Values estimated by a neural network (not simulated directly)

We ran ML-r2SCAN with HSE06 band edges on O vacancy in BaAl2O4 (P63) (in the growth that favours it most) (remark: further charges may be stable) and found that its formation energy with the Fermi level at midgap is 0.19 eV.

When Mn on Cu's site in Sr2CuGaO3S (P4/nmm) (in the growth that favours it most) is calculated with ML-r2SCAN with HSE06 band edges (remark: further charges may be stable), the formation energy with the Fermi level at midgap is 1.90 eV.

We ran an ML model of the study of a defect (r2SCAN, against HSE06's band edges) on a Li interstitial defect (Li$_\text{i}$) in Al$_2$O$_2$Te (I4/mmm) (remark: further charges may be stable) and found that its E$_f$(defect) at E$_F$ = (E$_V$ + E$_C$)/2 for the most favorable chemical potentials is 1.58 eV.

When S on the Zn site (S$_\text{Zn}$) in ZnGa$_2$S$_4$ (zinc gallium sulfide) (I-4) (optimal growth conditions for forming the defect) is calculated with ML-r2SCAN+rVV10 with HSE06 band edges (remark: further charges may be stable), the formation energy with the Fermi level at midgap is 1.93 eV.

We ran ML-r2SCAN+rVV10 with HSE06 band edges on substitutional N on the Se site (N$_\text{Se}$) in Rb$_3$NbSe$_2$S$_2$ (Cmm2) (optimal growth conditions for forming the defect) (remark: further charges may be stable) and found that its formation energy with the Fermi level at midgap is 2.48 eV.

We ran an ML model of the study of a defect (r2SCAN, against HSE06's band edges) on substitutional As on the O site (As$_\text{O}$) in Mg$_2$SiO$_4$ (dimagnesium silicate) (Pnma) (remark: further charges may be stable) and found that its E$_f$(defect) at E$_F$ = (E$_V$ + E$_C$)/2 for the most favorable chemical potentials is 4.38 eV.

We ran ML-r2SCAN with HSE06 band edges on substitutional Mg on the Cu site (Mg$_\text{Cu}$) in Cu$_2$CdGeS$_4$ (copper cadmium germanium sulfide) (Pmn2$_1$) (optimal growth conditions for forming the defect) (remark: further charges may be stable) and found that its formation energy with the Fermi level at midgap is 0.63 eV.

When Y vacancy in CaYAgSe2S (Cmcm) (in the growth that favours it most) is calculated with ML-r2SCAN with HSE06 band edges (remark: further charges may be stable), the formation energy with the Fermi level at midgap is 1.31 eV.

We ran an ML model of the study of a defect (r2SCAN, against HSE06's band edges) on substitutional N on the O site (N$_\text{O}$) in BSbO$_4$ (Pbcm) (remark: further charges may be stable) and found that its E$_f$(defect) at E$_F$ = (E$_V$ + E$_C$)/2 for the most favorable chemical potentials is 3.51 eV.

We ran an ML model of the study of a defect (r2SCAN+rVV10, against HSE06's band edges) on interstitial Co in GaAl3Te6 (Pm) (remark: further charges may be stable) and found that its E$_f$(defect) at E$_F$ = (E$_V$ + E$_C$)/2 for the most favorable chemical potentials is 1.54 eV.

When substitutional Li on the Mg site (Li$_\text{Mg}$) in MgCd$_3$Te$_4$ (P-43m) is calculated with an ML model of the study of a defect (r2SCAN+rVV10, against HSE06's band edges, with one trapped carrier's self-interaction removed) (remark: further charges may be stable), the E$_f$(defect) at E$_F$ = (E$_V$ + E$_C$)/2 for the most favorable chemical potentials is 0.20 eV.

When a F interstitial defect (F$_\text{i}$) in Tl$_5$Nb$_2$S$_4$Br$_9$ (Immm) is calculated with an ML model of the study of a defect (r2SCAN+rVV10, against HSE06's band edges) (remark: further charges may be stable), the E$_f$(defect) at E$_F$ = (E$_V$ + E$_C$)/2 for the most favorable chemical potentials is 0.76 eV.

We ran ML-r2SCAN with HSE06 band edges on interstitial O in BeGeO3 (R3c) (in the growth that favours it most) (remark: further charges may be stable) and found that its formation energy with the Fermi level at midgap is 5.03 eV.

We ran ML-r2SCAN with HSE06 band edges on interstitial Mg in Ra5Pt2O9 (P321) (in the growth that favours it most) (remark: further charges may be stable) and found that its formation energy with the Fermi level at midgap is 3.20 eV.

When Na on Ca's site in NaCaAs (P-62m) (in the growth that favours it most) is calculated with ML-r2SCAN with HSE06 band edges (remark: further charges may be stable), the formation energy with the Fermi level at midgap is -0.03 eV.

When substitutional Pb on the Bi site (Pb$_\text{Bi}$) in Bi$_2$Se$_2$S (Pnma) (optimal growth conditions for forming the defect) is calculated with ML-r2SCAN+rVV10 with HSE06 band edges (remark: further charges may be stable), the formation energy with the Fermi level at midgap is 0.31 eV.

When a Pd interstitial defect (Pd$_\text{i}$) in LiNd$_2$HO$_3$ (Immm) is calculated with an ML model of the study of a defect (r2SCAN, against HSE06's band edges) (remark: further charges may be stable), the E$_f$(defect) at E$_F$ = (E$_V$ + E$_C$)/2 for the most favorable chemical potentials is 3.86 eV.

When substitutional O on the Se site (O$_\text{Se}$) in AgBeGaSe$_3$ (Cm) (optimal growth conditions for forming the defect) is calculated with ML-r2SCAN with HSE06 band edges (remark: further charges may be stable), the formation energy with the Fermi level at midgap is 2.02 eV.

We ran an ML model of the study of a defect (r2SCAN, against HSE06's band edges, with one trapped carrier's self-interaction removed) on interstitial H in La3InO6 (Cmc21) (remark: further charges may be stable) and found that its E$_f$(defect) at E$_F$ = (E$_V$ + E$_C$)/2 for the most favorable chemical potentials is 0.16 eV.

We ran ML-r2SCAN+rVV10 with HSE06 band edges on F on Se's site in Mg2P2Se6 (R-3) (in the growth that favours it most) (remark: further charges may be stable) and found that its formation energy with the Fermi level at midgap is 1.11 eV.

When Li on Mg's site in Mg3HgTe4 (I-42m) (in the growth that favours it most) is calculated with ML-r2SCAN+rVV10 with HSE06 band edges (remark: further charges may be stable), the formation energy with the Fermi level at midgap is 0.27 eV.

We ran ML-r2SCAN with HSE06 band edges on In on the Mo site (In$_\text{Mo}$) in AgInMo$_3$O$_8$ (P3m1) (optimal growth conditions for forming the defect) (remark: further charges may be stable) and found that its formation energy with the Fermi level at midgap is 2.54 eV.

We ran ML-r2SCAN with HSE06 band edges on substitutional Cl on the S site (Cl$_\text{S}$) in RbAg$_3$S$_2$ (C2/m) (optimal growth conditions for forming the defect) (remark: further charges may be stable) and found that its formation energy with the Fermi level at midgap is 0.96 eV.

We ran an ML model of the study of a defect (r2SCAN, against HSE06's band edges) on a Cl interstitial defect (Cl$_\text{i}$) in SrLaGa$_3$O$_7$ (Cmm2) (remark: further charges may be stable) and found that its E$_f$(defect) at E$_F$ = (E$_V$ + E$_C$)/2 for the most favorable chemical potentials is 1.92 eV.

When substitutional Ti on the Ga site (Ti$_\text{Ga}$) in Ga$_2$SeSi (P-4m2) (optimal growth conditions for forming the defect) is calculated with ML-r2SCAN with HSE06 band edges (remark: further charges may be stable), the formation energy with the Fermi level at midgap is 2.51 eV.

We ran an ML model of the study of a defect (r2SCAN, against HSE06's band edges, with one trapped carrier's self-interaction removed) on substitutional Sn on the Bi site (Sn$_\text{Bi}$) in Bi$_2$MgS$_4$ (Fd-3m) (remark: further charges may be stable) and found that its E$_f$(defect) at E$_F$ = (E$_V$ + E$_C$)/2 for the most favorable chemical potentials is 0.34 eV.

When interstitial P (P$_\text{i}$) in C$_6$H$_6$NO$_6$P (P2$_1$) (optimal growth conditions for forming the defect) is calculated with ML-r2SCAN with HSE06 band edges (remark: further charges may be stable), the formation energy with the Fermi level at midgap is 5.61 eV.

When Tl on the Y site (Tl$_\text{Y}$) in Tl$_3$YO$_6$ (R-3) (optimal growth conditions for forming the defect) is calculated with ML-r2SCAN with HSE06 band edges (remark: further charges may be stable), the formation energy with the Fermi level at midgap is 0.13 eV.

When an O-site vacancy in DySi3O (R-3m) (in the growth that favours it most) is calculated with ML-r2SCAN with HSE06 band edges (remark: further charges may be stable), the formation energy with the Fermi level at midgap is 1.31 eV.

We ran ML-r2SCAN with HSE06 band edges on O vacancy in HgAlO2 (R-3m) (in the growth that favours it most) (remark: further charges may be stable) and found that its formation energy with the Fermi level at midgap is 2.83 eV.

When interstitial S (S$_\text{i}$) in WMoSe$_2$S$_2$ (Pmc2$_1$) (optimal growth conditions for forming the defect) is calculated with ML-r2SCAN+rVV10 with HSE06 band edges (remark: further charges may be stable), the formation energy with the Fermi level at midgap is 3.26 eV.

When Ge on As's site in VRuAs (F-43m) (in the growth that favours it most) is calculated with ML-r2SCAN with HSE06 band edges (remark: further charges may be stable), the formation energy with the Fermi level at midgap is 0.57 eV.